Output of a DFT surrogate for real and hypothetical materials (not first-principles results)

ML-r²SCAN run on Ir4 Sc1 Ti1 in P4/mmm finished: shear modulus = 128 GPa